{"compound": "amorphous B2Hf2O7 on InGaAs2", "method": "ML-r2SCAN with hybrid band edges", "remark": "a learned potential made the glass; this method failed a lab check", "conduction-band offset (B2Hf2O7 minus InGaAs2) [eV]": 3.5}
{"compound": "amorphous GeO2 on SiGe3", "method": "ML-r2SCAN with hybrid band edges", "remark": "a learned potential made the glass; this method failed a lab check", "conduction-band offset (GeO2 minus SiGe3) [eV]": 1.1}
{"compound": "amorphous Zn0.9Sn0.1O1.55 on GaN", "method": "ML-r2SCAN with hybrid band edges", "remark": "a learned potential made the glass; this method failed a lab check", "conduction-band offset (Zn0.9Sn0.1O1.55 minus GaN) [eV]": -0.7}
{"compound": "amorphous Si2P2O9 on 4H-SiC", "method": "ML-r2SCAN with hybrid band edges", "remark": "a learned potential made the glass; this method failed a lab check", "conduction-band offset (Si2P2O9 minus 4H-SiC) [eV]": 4.2}